# Properties predicted by machine learning for real and hypothetical materials (not simulated directly)

| Formula | Symmetry | System | Functional | Remark | Result |
|---|---|---|---|---|---|
| a-Si31.2Al5.1O51N12.7 | - | - | ML-DFT (r2SCAN) | a learned potential made the glass | ε(0) 5.08 |
| ZnSi on an a-Al2O3 substrate | - | - | ML-DFT (r2SCAN) | a learned potential made the glass; this method failed a lab check | effective work function 4.00 eV |
| Ba9GaPt8Sr6 | P-3m1 | - | ML-r2SCAN+rVV10, quasi-harmonic to first order | - | direction-averaged linear expansion coefficient α_L(300 K) computed with the r2SCAN functional 14.8 10⁻⁶/K |
| B-Co-Ta-Ni amorphous alloy (32 at.% Co, 20 at.% Ta and 15 at.% Ni, balance B) | - | - | ML-DFT (r2SCAN) | a learned potential made the glass; the modulus is about 15% above a fully relaxed glass's | elastic modulus 218 GPa |
| PbMg11Cd24O36 | Fmm2 | (011) surface | ML-DFT (r2SCAN) | - | specific surface energy 0.95 J m-2 |
| Be2HN | R-3m | - | ML-DFT (r2SCAN) | - | shear elastic modulus 70 GPa |
| BL SnBi2S4 | - | - | ML-r2SCAN+rVV10 | this method failed a lab check | W_sep 0.280 J m-2 |
| RuAl(110) on TaB(101) | - | - | ML-r2SCAN+rVV10 | this method failed a lab check | ideal work of separation 4.35 J m-2 |
| Ge2Nb6Pd | Immm | - | ML-DFT (r2SCAN) | - | predicted electronic band gap 0.00 eV |
| Si2CN4(100) [Aea2]/Ca4P2O(001) [I4/mmm] heterojunction | - | - | ML-r2SCAN+rVV10 with HSE06 band edges | - | valence band offset (film relative to the substrate) -2.23 eV |
| Sc4PtIr2 | P42/nbc | - | ML-DFT (r2SCAN) | - | shear elastic modulus 56 GPa |
| Zn(0001) on ZnWO4(010) (wolframite structure) | - | - | ML-r2SCAN+rVV10 with HSE06 band edges | - | Schottky barrier to the conduction band 0.51 eV |
| Au(H5O2)(NO3)4·H2O | C2/c | - | ML-r2SCAN+rVV10 | - | m_h* 19.0 m_e |
| monolayer BiOCl on CuZn(110) | - | - | ML-r2SCAN+rVV10 | - | W_ad (unrelaxed) 0.29 J m-2 |
| PbTiO3/PbSnxTi1−xO3 (x = 0.25) heterostructure, coherently strained to (001)-oriented YScO3 | - | - | an ML model of a dielectric-dependent hybrid + SOC | this method failed a lab check | valence band offset (first layer relative to the second layer) 0.16 eV |
| CsNaTe | P4/nmm | interstitial sodium diffusion, ion charge: 1, path: the easiest | ML-r2SCAN+rVV10 on a learned potential's paths | - | E_mig 0.32 eV |